Surrogate-model predictions

ML-predicted DFT-HSE06 predicts that a defect pair of phosphorus on the silicon site and the iron interstitial (P(Si)–Fe(i)) in zinc-blende Si0.5Ge0.5 in F-43m, cubic (atomically ordered alloy) has a binding energy (positive if they attract) (Fermi level at the conduction band's bottom) of 0.04 eV.
ML-predicted DFT-HSE06 predicts that a defect pair of arsenic at a substitutional site and zinc at a substitutional site (AsGe–ZnGe) in diamond-cubic Ge has a binding energy (positive if they attract) (between neutral defects) of 1.62 eV.
surrogate DFT-HSE06 gives a defect pair of carbon on the oxygen site and lutetium on the silicon site (CO–LuSi) in HfSiO4 in I4_1/amd, tetragonal (remark: shallow levels aren't counted) a transition level above valence band (-1/-2) of 4.57 eV.
ML-estimated DFT-HSE06 gives a defect pair of lanthanum on the hafnium site and the hafnium self-interstitial (La(Hf)–Hf(i)) in monoclinic HfO2 in P2_1/c, monoclinic (remark: shallow levels aren't counted) a transition level above valence band (0/-1) of 5.03 eV.